In place of calculations or measurements, all entries below give a machine-learned model's estimate of what the named method would yield. Some random noise has been added.

We report the surrogate HSE06 binding energy of the added interstitial for a single B interstitial bound to a monovacancy with one S substituted in its first shell in silicon (remark: all defects neutral) as 5.7 eV.
Turning to the nearest-neighbour pair of the Ge-on-Ti substitution and In substituting for Ti in anatase TiO2, the surrogate HSE06 neutral-state binding energy amounts to 0.89 eV.
The value we adopt for the surrogate r2SCAN relaxed separation energy per unit area of β-gallia-type Ga2O3(100) coated with Rh(111), with 6.6e14 atoms/cm² of H at the boundary (remark: not checked against measurements) is 0.4 J/m².
Question: For one Fe atom in place of a host Si atom and interstitial Zr in adjacent positions in the Si (Fd-3m) lattice (remark: all defects neutral), what is the defect-pair binding energy in surrogate HSE06? Answer: about 2.1 eV.
The surrogate r2SCAN+rVV10 prediction for the relaxed separation energy per unit area of a layer of NiAl(110) on a substrate of anti-rutile-type Ti2N(110) with 4.8e14 atoms/cm² of O sandwiched between them (remark: this method has passed no lab check, and failed one on pairs that react) is 1.5 J/m².
